# Properties predicted by machine learning for possibly hypothetical materials (not simulated directly)

* ZnO(10-10)/Ti2Ga interface: ML-r2SCAN energy per unit interface area -2.15 J/m^2
* Nd4GeO8 (No. 62): ML-r2SCAN bulk elastic modulus 117 GPa
* CaMgFe2Ge4O12 (No. 1), at a temperature of 300 K: ML-r2SCAN+U κ_lat without phonon-isotope scattering 3.9 W/(m K)
* SrCaGdNbO6 (No. 1), temperature: 300: ML-r2SCAN r2SCAN-BTE orientationally averaged lattice thermal conductivity at room temperature in the isotopically pure limit 2.09 W/(m K)